At the ML-r2SCAN level, Be18Sc2Si7Ti5 (R3m, no. 160) (remark: without LO-TO splitting) shows a maximum zone-center phonon frequency (no LO-TO splitting) of 739 cm^-1.